Machine-learning estimates, not calculations

* Pt(001)/lithiophosphate-type Li$_{3}$PO$_{4}$(010) stack: surrogate r²SCAN+rVV10 (remark: this method failed a lab check: a work of adhesion's change between two substrates) work of separation 0.8 J/m²
* P4/mmm CoPt(101) on R-3c Al2O3(01-12): surrogate r²SCAN+rVV10 (remark: this method failed a lab check: work of separation) work of separation 1.8 J/m²
* orthorhombic Ni$_{2}$Si(001)/rhombohedral Sr$_{3}$V$_{2}$O$_{8}$(0001) interface: surrogate r²SCAN+rVV10 (remark: this method failed a lab check: work of separation) work of separation 1.2 J/m²
* Pd(111)/CrB-type VB(101) stack: surrogate r²SCAN+rVV10 (remark: this method has passed no lab check, and failed one on pairs that react) work of separation 4.1 J/m²
* Pm-3m LaSn3(110) on Im-3 IrSb3(110): surrogate r²SCAN+rVV10 (remark: this method failed a lab check: work of separation) work of separation 1.8 J/m²
* cubic ZrB$_{12}$(110)/orthorhombic Cu$_{2}$SnTe$_{3}$(010) interface: surrogate r²SCAN+rVV10 work of separation 1.5 J/m²
* hexagonal TiB$_{2}$(10$\bar{1}$2)/cubic Li$_{3}$NbO$_{4}$(100) interface: surrogate r²SCAN+rVV10 (remark: this method failed a lab check: work of separation) work of separation 1.9 J/m²
* tetragonal Mo$_{5}$Ge$_{3}$(110)/trigonal Ba$_{3}$MgNb$_{2}$O$_{9}$(11$\bar{2}$0) interface: surrogate r²SCAN+rVV10 (remark: this method failed a lab check: work of separation) work of separation 1.3 J/m²
* orthorhombic Cu$_{3}$Ge(001)/monoclinic NdPO$_{4}$(010) interface: surrogate r²SCAN+rVV10 (remark: this method failed a lab check: work of separation) work of separation 0.6 J/m²
* rhombohedral Th$_{3}$N$_{4}$(0001)/trigonal HfSe$_{2}$(0001) interface: surrogate r²SCAN+rVV10 work of separation 0.6 J/m²
* rhombohedral RbTmO$_{2}$(0001)/InSe(0001) [P$\bar{6}$m2] interface: surrogate r²SCAN+rVV10 work of separation 0.3 J/m²
* monoclinic TaAs$_{2}$(20$\bar{1}$)/trigonal TiS$_{2}$(0001) interface: surrogate r²SCAN+rVV10 (remark: this method failed a lab check: work of separation) work of separation 0.5 J/m²
* Zr(0001)/La-terminated X1 oxyorthosilicate-type La$_{2}$SiO$_{5}$(010) stack: surrogate r²SCAN+rVV10 (remark: this method failed a lab check: a work of adhesion's change between two substrates) work of separation 1.9 J/m²
* Pm-3m CoGa(110) on Fd-3m LiGa(100): surrogate r²SCAN+rVV10 work of separation 2 J/m²
* rhombohedral B(10$\bar{1}$1)/cubic BaF$_{2}$(111) interface: surrogate r²SCAN+rVV10 work of separation 1.6 J/m²
* Fm-3m VH2(110) on P4132 Ta3Al2C(110): surrogate r²SCAN+rVV10 work of separation 3.5 J/m²